Estimates from a network trained on simulations (not simulated directly).

formula, method, remark, Young's modulus of elasticity [GPa]
non-crystalline Fe45B24P16Nb15, ML-r²SCAN, a learned potential made the glass; the modulus is about 15% above a fully relaxed glass's, 183
amorphous Ba26Si6Ga9Te59, ML-r2SCAN+rVV10, a learned potential made the glass, 24.1
non-crystalline As9S57Te27Se7, ML-r2SCAN+rVV10, a learned potential made the glass, 14.4
amorphous Ti43Ta32Zn25 oxide, ML-r2SCAN+rVV10, a learned potential made the glass, 103
non-crystalline 40.8In2O3–47.9SiO2–11.3SnO2 (mol%), ML-r2SCAN+rVV10, a learned potential made the glass, 93
non-crystalline 43.7SiO2–41.4HfO2–14.9Al2O3 (mol%), ML-r2SCAN+rVV10, a learned potential made the glass, 104
non-crystalline 83Nb2O5–17La2O3 (mol%), ML-r2SCAN+rVV10, a learned potential made the glass, 68
non-crystalline Si86N14 (mass density 2.066 g cm⁻³), ML-r2SCAN+rVV10, a learned potential made the glass, 101
a-Ta58Si22B8Ni12, ML-r²SCAN, a learned potential made the glass; the modulus is about 15% above a fully relaxed glass's, 194
amorphous Y57Ga43 oxide, ML-r2SCAN+rVV10, a learned potential made the glass, 109
non-crystalline As19Te55S26, ML-r2SCAN+rVV10, a learned potential made the glass, 17.9
non-crystalline 58SiO2–33SrO–9MgO (mol%), ML-r2SCAN+rVV10, a learned potential made the glass, 66
non-crystalline 75ZnO–15K2O–10Na2O (mol%), ML-r2SCAN+rVV10, a learned potential made the glass, 51.7
amorphous Si63La34Mg3 oxide, ML-r2SCAN+rVV10, a learned potential made the glass, 73
amorphous Si95Co5 oxynitride with 10% N, ML-r2SCAN+rVV10, a learned potential made the glass, 83
amorphous In37Ge26Zn21Si16 oxide, ML-r2SCAN+rVV10, a learned potential made the glass, 87
non-crystalline Te44Ge56, ML-r2SCAN+rVV10, a learned potential made the glass, 33.3
a-Fe92B8, ML-r²SCAN, a learned potential made the glass; the modulus is about 15% above a fully relaxed glass's, 151
a-Ir73Nb11Al10B6, ML-r²SCAN, a learned potential made the glass; the modulus is about 15% above a fully relaxed glass's, 183
non-crystalline 35.1Al2O3–63.5HfO2–1.4TiO2 (mol%), ML-r2SCAN+rVV10, a learned potential made the glass, 154
non-crystalline Al0.56Zr0.26Hf0.18O1.047N0.449, ML-r2SCAN+rVV10, a learned potential made the glass, 160
non-crystalline Hf0.64Si0.36O1.085N0.61, ML-r2SCAN+rVV10, a learned potential made the glass, 146
non-crystalline 60.1ZrO2–25.2La2O3–14.7Bi2O3 (mol%), ML-r2SCAN+rVV10, a learned potential made the glass, 86
non-crystalline 39ZrO2–35SiO2–15GeO2–11TiO2 (mol%), ML-r2SCAN+rVV10, a learned potential made the glass, 86